Estimates for ideal, clean interfaces

With ML-r2SCAN+rVV10, we obtain for Ni(111) in contact with IrSi(011) (remark: this method has passed no lab check, and failed one on pairs that react) a W_sep of 3.75 J m-2. With ML-r2SCAN+rVV10, we obtain for MoN(11-20) on a NbIr(101) substrate a W_sep of 4.12 J m-2. Calculations on ThSe(100) on a Ti(10-10) substrate with ML-r2SCAN+rVV10 yield a W_sep of 2.37 J m-2. With ML-r2SCAN+rVV10, we obtain for R-3c RhF3(01-12) on Fm-3m Na2Se(111) a W_sep of 1.09 J m-2. With ML-r2SCAN+rVV10, we obtain for ThGe(100) on an Y2Si2O7(110) substrate (remark: this method failed a lab check: work of separation) a W_sep of 0.93 J m-2. Calculations on tetragonal PbTiO3(100) on a LaCuO2(01-12) substrate with ML-r2SCAN+rVV10 yield a W_sep of 1.65 J m-2. Calculations on Fm-3m LaSb(100) on P6/mmm NbB2(0001) with ML-r2SCAN+rVV10 yield a W_sep of 2.47 J m-2. Calculations on Pnma Pt2Ge3(100) on C2/m BaBiO3(010) with ML-r2SCAN+rVV10 (remark: this method failed a lab check: work of separation) yield a W_sep of 1.89 J m-2. With ML-r2SCAN+rVV10, we obtain for Ru(10-10) on a Pd2B(101) substrate a W_sep of 4.22 J m-2. With ML-r2SCAN+rVV10, we obtain for HgCdTe2(100) [zincblende (110)] on a BiAlO3(11-20) substrate a W_sep of 0.56 J m-2. Calculations on Y2BiO2(101) on a BaAgP(0001) substrate with ML-r2SCAN+rVV10 (remark: this method failed a lab check: work of separation) yield a W_sep of 0.56 J m-2. With ML-r2SCAN+rVV10, we obtain for GaSb(110) on a RbDyS2(10-14) substrate a W_sep of 0.47 J m-2. With ML-r2SCAN+rVV10, we obtain for LaNi2(111) on a Ba3As2O8(0001) substrate (remark: this method failed a lab check: work of separation) a W_sep of 0.88 J m-2. Calculations on Pmmm KAuO2(010) on R-3m CuRhO2(01-12) with ML-r2SCAN+rVV10 yield a W_sep of 0.44 J m-2. Calculations on P63/mmc AuSn(10-10) on P4/mmm TiAlN2(110) [rock salt (100)] with ML-r2SCAN+rVV10 yield a W_sep of 1.03 J m-2. With ML-r2SCAN+rVV10, we obtain for Fd-3m Ge(100) on Fm-3m PbS(100) a W_sep of 0.9 J m-2. With ML-r2SCAN+rVV10, we obtain for Zr3O(11-23) on a HgIn(10-14) substrate a W_sep of 2.43 J m-2. Calculations on Sr2SnS4(010) on a Cs2ZrCl6(110) substrate with ML-r2SCAN+rVV10 yield a W_sep of 0.26 J m-2. Calculations on Ta2GaC(0001) on a Cu3Al(021) substrate with ML-r2SCAN+rVV10 yield a W_sep of 4.17 J m-2. Calculations on TaAs2(20-1) on a Sm2O2S(0001) substrate with ML-r2SCAN+rVV10 (remark: this method failed a lab check: work of separation) yield a W_sep of 0.97 J m-2. With ML-r2SCAN+rVV10, we obtain for MgAu(110) on a CoAl2O4(110) substrate (remark: this method failed a lab check: work of separation) a W_sep of 1.51 J m-2. Calculations on Hf(0001) on TaN-ended Ta2N(11−21) (ε-Fe2N structure) with ML-r2SCAN+rVV10 (remark: this method has passed no lab check, and failed one on pairs that react) yield a W_sep of 4.55 J m-2. Calculations on Pm-3n Nb3Te(110) on Cmcm CaAg(010) with ML-r2SCAN+rVV10 yield a W_sep of 1.96 J m-2. With ML-r2SCAN+rVV10, we obtain for Lu(0001) on a CuAl2(101) substrate a W_sep of 3.09 J m-2.